crystal & symmetry & method & work function [eV] \\
\hline
(211) B2Be39Nb6Si8 surface & I4/mcm & ML-r2SCAN meta-GGA & 4.44 \\